barium europium oxide (Ba0.04Eu0.96O) has an ML-estimated static dielectric constant that is 31.7.

Mg3Ga2P2S11? ML-estimated dielectric constant is 15.3.